Surrogate-model predictions

According to estimated r²SCAN+rVV10, the Cu3Au-type PaIr$_3$(100)/cubic PbTe(100) interface (remark: this method failed a lab check: work of separation) has a work of separation of 2.4 J/m².
At the estimated r²SCAN+rVV10 level, the cubic SrMg(111)/rhombohedral Ga$_2$O$_3$(0001) interface (remark: this method failed a lab check: work of separation) shows a work of separation of 2.38 J/m².
According to estimated r²SCAN+rVV10, the cubic ScSe(100)/rhombohedral NaNO$_3$(11-20) interface (remark: this method failed a lab check: work of separation) has a work of separation of 1 J/m².
At the estimated r²SCAN+rVV10 level, the trigonal Ge$_2$Sb$_2$Te$_5$(0001)/hexagonal SrCuAs(11-20) interface shows a work of separation of 0.68 J/m².
At the estimated r²SCAN+rVV10 level, the orthorhombic Ag$_3$Sn(100)/C15 PrMg$_2$(111) interface shows a work of separation of 1.97 J/m².
According to estimated r²SCAN+rVV10, P6/mmm CoSn(20-21) on I4/mcm Ta2Ni(101) has a work of separation of 4.16 J/m².
At the estimated r²SCAN+rVV10 level, the hexagonal Re(10-10)/cubic Co$_2$MnGa(110) interface shows a work of separation of 4.81 J/m².
According to estimated r²SCAN+rVV10, the tetragonal Co$_2$B(101)/D8m V$_5$Si$_3$(100) interface has a work of separation of 4.94 J/m².